Rough figures, taken from calculations and perturbed at random

Formula, System, Method, Remark, Result
monoclinic HfO2, O monovacancy as a nearest neighbour of the V_Hf defect, approximate HSE06, the host may rearrange around v_Hf–v_O(+1); the host may rearrange around v_Hf–v_O(0), +1/0 thermodynamic level (from VBM) 1.73 eV
monoclinic ZrO2, single Hf atom replacing Zr and the Ga-on-Zr substitution on neighbouring sites, approximate HSE06, -, transition level above valence band (0/-1) 0.39 eV
4H-SiC, Si on the C site beside an Al atom occupying a Si site, approximate HSE06, Al_Si–Si_C(+5) may not be converged; Al_Si–Si_C(+4) may not be converged, +5/+4 ionization level above the VBM 0.1 eV